Properties predicted by machine learning.

compound	space group	theory	remark	result
hexagonal MoP (10-11) deposited on corundum-type Mg₄Nb₂O₉ (0001), coincidence cell 2	-	ML-r2SCAN+rVV10 with HSE06 band edges	this method failed a lab check	electron Schottky barrier 1.55 eV
AlCs₂HF₄	P4/mmm	ML-r2SCAN meta-GGA	-	predicted VBM–CBM gap 5.55 eV
hexagonal Pt₂B (10-10) deposited on monoclinic HfZrO₄ (001) [ferroelectric hafnia (100)]	-	ML-r2SCAN+rVV10 with HSE06 band edges	this method failed a lab check	electron Schottky barrier 1.73 eV
vanadium silicide V₅Si	Pnma	ML-r2SCAN, quasi-harmonic to first order	-	r2SCAN-calculated average linear thermal expansivity at T = 300 K 7.6 ppm/°C